Estimates for ideal, clean interfaces

Q: What does ML-r2SCAN+rVV10 give for tetragonal MoB(001) on an orthorhombic Na₂PtO₂(011) substrate (remark: this method failed a lab check: work of separation)?
A: The work of separation is 0.88 J/m².

Task: estimate the ML-r2SCAN+rVV10 result for body-centered cubic V(110) on a cubic Ti₂C(110) substrate.
Answer: work of separation 4.55 J/m²

Q: What does ML-r2SCAN+rVV10 give for stannite-type Cu₂CdGeTe₄(001) on a cubic CaTe(100) substrate?
A: The work of separation is 0.62 J/m².

Q: What does ML-r2SCAN+rVV10 give for R-3m MoB2(10-14) on P63/mmc Co(10-11)?
A: The work of separation is 4.45 J/m².

Task: estimate the ML-r2SCAN+rVV10 result for HfGeO₄(112) (scheelite type) covered by Fe(110) (remark: this method failed a lab check: a work of adhesion's change between two substrates).
Answer: work of separation 2.31 J/m²

Q: What does ML-r2SCAN+rVV10 give for trigonal Sc₂C(0001) on a hexagonal WC(10-10) substrate?
A: The work of separation is 4.65 J/m².

Q: What does ML-r2SCAN+rVV10 give for P63/mcm Zr5Ge3(10-10) on Cmcm YGe(010)?
A: The work of separation is 2.89 J/m².

Q: What does ML-r2SCAN+rVV10 give for Pm-3m ScAl3(111) on C2/c Ta2O5(100) (remark: this method failed a lab check: work of separation)?
A: The work of separation is 1.43 J/m².

Q: What does ML-r2SCAN+rVV10 give for OsB₂(110) (ruthenium diboride type) covered by Ca(111) (remark: this method has passed no lab check, and failed one on pairs that react)?
A: The work of separation is 2.68 J/m².

Task: estimate the ML-r2SCAN+rVV10 result for hexagonal WC(11-20) on a cubic InAs(111)A substrate (remark: this method failed a lab check: work of separation).
Answer: work of separation 1.95 J/m²

Q: What does ML-r2SCAN+rVV10 give for anti-ThCr2Si2-type Gd₂BiO₂(001) on an orthorhombic antiperovskite Ba₃GeO(010) substrate (remark: this method failed a lab check: work of separation)?
A: The work of separation is 1.2 J/m².

Q: What does ML-r2SCAN+rVV10 give for cubic ScPt₃(110) on a B1 LaBi(100) substrate?
A: The work of separation is 2.64 J/m².

Q: What does ML-r2SCAN+rVV10 give for body-centered cubic Na(110) on a hexagonal Ti(10-11) substrate?
A: The work of separation is 1.2 J/m².

Task: estimate the ML-r2SCAN+rVV10 result for orthorhombic Nb₂B₃(010) on a trigonal PtSe₂(0001) substrate.
Answer: work of separation 2.09 J/m²

Task: estimate the ML-r2SCAN+rVV10 result for hexagonal Sr(10-10) on a tetragonal Nb₅Se₄(110) substrate.
Answer: work of separation 1.48 J/m²

Q: What does ML-r2SCAN+rVV10 give for rhombohedral Sb(0001) on a trigonal CaZn₂As₂(10-11) substrate (remark: this method failed a lab check: work of separation)?
A: The work of separation is 0.45 J/m².